A Mn antisite on the Ca site in calcium manganese sulfide (Ca<sub>3</sub>Mn<sub>2</sub>S) (P-6, #174) (in the growth environment that most promotes this defect) was studied in ML-r2SCAN+rVV10 with HSE06 band edges (remark: further charges may be stable), where its midgap formation energy equals 1.1 eV.
Within ML-r2SCAN with HSE06 band edges, Ni on Mg's site in BaMgAsF (P4/nmm) (in the growth that favours it most) (remark: further charges may be stable) is found to have a midgap formation energy of 1.0 eV.
Within an ML model of the study of a defect (r2SCAN, against HSE06's band edges), N on Te's site in SiTe2 (I-42d) (remark: further charges may be stable) is found to have an energy of formation of the defect with the Fermi energy at the gap centre, in the growth limit that favours it of 2.4 eV.
Within ML-r2SCAN with HSE06 band edges, an In atom occupying a Na lattice site in NaPbB<sub>5</sub>O<sub>9</sub> (P2<sub>1</sub>/c, #14) (in the growth environment that most promotes this defect) (remark: further charges may be stable) is found to have a midgap formation energy of 1.3 eV.
The Na vacancy in Na<sub>3</sub>SbO<sub>4</sub> (C2/c, #15) (in the growth environment that most promotes this defect) was studied in ML-r2SCAN with HSE06 band edges (remark: further charges may be stable), where its midgap formation energy equals 1.0 eV.
A Dy atom occupying a Cd lattice site in cadmium oxide (CdO) (Fm-3m, #225) (in the growth environment that most promotes this defect) was studied in ML-r2SCAN with HSE06 band edges (remark: further charges may be stable), where its midgap formation energy equals -1.3 eV.
A N atom occupying a Se lattice site in scandium selenide (Sc<sub>2</sub>Se<sub>3</sub>) (Fddd, #70) (in the growth environment that most promotes this defect) was studied in ML-r2SCAN with HSE06 band edges (remark: further charges may be stable), where its midgap formation energy equals 1.4 eV.
A Si atom occupying an Al lattice site in magnesium aluminum sulfide (MgAl<sub>2</sub>S<sub>4</sub>) (R-3m, #166) (in the growth environment that most promotes this defect) was studied in ML-r2SCAN+rVV10 with HSE06 band edges (remark: further charges may be stable), where its midgap formation energy equals 0.8 eV.
Interstitial Li in Zn2Be3Te5 (C2) was studied in an ML model of the study of a defect (r2SCAN, against HSE06's band edges) (remark: further charges may be stable), where its energy of formation of the defect with the Fermi energy at the gap centre, in the growth limit that favours it equals 1.3 eV.
A Sn atom occupying a Bi lattice site in Bi<sub>2</sub>O<sub>2</sub>(CrO<sub>4</sub>) (C2/c, #15) (in the growth environment that most promotes this defect) was studied in ML-r2SCAN with HSE06 band edges (remark: further charges may be stable), where its midgap formation energy equals 1.2 eV.
Within ML-r2SCAN+rVV10 with HSE06 band edges, O on Se's site in Lu3CuSiSe7 (P63) (in the growth that favours it most) (remark: further charges may be stable) is found to have a midgap formation energy of 1.4 eV.
Within ML-r2SCAN with HSE06 band edges, an O atom occupying a Sb lattice site in Zn<sub>3</sub>SbTe<sub>3</sub>Se<sub>3</sub>S<sub>3</sub> (Pnma, #62) (in the growth environment that most promotes this defect) (remark: further charges may be stable) is found to have a midgap formation energy of 1.8 eV.
Within ML-r2SCAN with HSE06 band edges, a Sr self-interstitial in Sr<sub>3</sub>Al(BO<sub>3</sub>)<sub>3</sub> (R-3, #148) (in the growth environment that most promotes this defect) (remark: further charges may be stable) is found to have a midgap formation energy of 4.4 eV.
Within ML-r2SCAN+rVV10 with HSE06 band edges, the O vacancy in K<sub>2</sub>NHS<sub>2</sub>O<sub>6</sub> (C2/c, #15) (in the growth environment that most promotes this defect) (remark: further charges may be stable) is found to have a midgap formation energy of 1.1 eV.
Nd on Cu's site in Cu2InAlSe4 (I-42m) (in the growth that favours it most) was studied in ML-r2SCAN with HSE06 band edges (remark: further charges may be stable), where its midgap formation energy equals 2.3 eV.
Within ML-r2SCAN with HSE06 band edges, a Cr atom occupying a Si lattice site in Ga<sub>2</sub>SiS (I-42d, #122) (in the growth environment that most promotes this defect) (remark: further charges may be stable) is found to have a midgap formation energy of 1.7 eV.